Machine-learning estimates, not calculations

ML-predicted r²SCAN+rVV10 gives Ta2Ni(211) [I4/mcm] on Ni2B(101) [I4/mcm] an interface separation energy of 5.1 J m⁻².
ML-predicted r²SCAN+rVV10 predicts that Pb(111) [Fm-3m] on KDyS2(10-11) [R-3m] (remark: this method failed a lab check: work of separation) has an interface separation energy of 0.5 J m⁻².
ML-predicted r²SCAN+rVV10 predicts that Ti2C(111) [Fd-3m] on HfMo2(111) [Fd-3m] has an interface separation energy of 5.7 J m⁻².
ML-predicted r²SCAN+rVV10 gives Ba2HfS4(001) [I4/mmm] on CaO(100) [Fm-3m] an interface separation energy of 0.5 J m⁻².